Surrogate-model predictions

Within surrogate HSE06, the Fe_Hf substitutional defect with Lu on the Hf sublattice as its nearest neighbour in monoclinic HfO2 is found to have a binding energy (positive if they attract) (between neutral defects) of 0.68 eV.